Machine-learning estimates, not calculations

crystal; functional; remark; work of separation [J/m²]
tetragonal ZrSiSe(001)/wurtz-stannite Cu2CdSiS4(010) interface; ML-predicted r²SCAN+rVV10; this method failed a lab check: work of separation; 0.29
cubic LiZn(100)/tetragonal Rb2HgO2(001) interface; ML-predicted r²SCAN+rVV10; this method failed a lab check: work of separation; 0.71
P42/mnm MoO2(100) on Pm-3m RuAl(111); ML-predicted r²SCAN+rVV10; -; 2.5
orthorhombic Sr2Ge(001)/cubic ZnS(100) interface; ML-predicted r²SCAN+rVV10; -; 1.45
AlB2-type YbSi2(11-20)/monoclinic BiSe2(10-1) interface; ML-predicted r²SCAN+rVV10; this method failed a lab check: work of separation; 1.07
cubic Ir(100)/cubic Cu3TaSe4(100) interface; ML-predicted r²SCAN+rVV10; this method failed a lab check: work of separation; 1.59
C15 PrMg2(110)/tetragonal Ba2CaWO6(112) interface; ML-predicted r²SCAN+rVV10; this method failed a lab check: work of separation; 2.07
cubic TiC(100)/hexagonal Tc(10-10) interface; ML-predicted r²SCAN+rVV10; -; 3.64
Zn(0001) coating on Sr-terminated SrMoO3(001); ML-predicted r²SCAN+rVV10; this method has passed no lab check, and failed one on pairs that react; 0.97
P-3m1 CaZn2P2(0001) on Cmc21 Cs2Se3(110); ML-predicted r²SCAN+rVV10; -; 0.43
orthorhombic FeB(001)/B2 TiRe(100) interface; ML-predicted r²SCAN+rVV10; -; 4.58
L12 VIr3(110)/fcc Au(111) interface; ML-predicted r²SCAN+rVV10; -; 3.21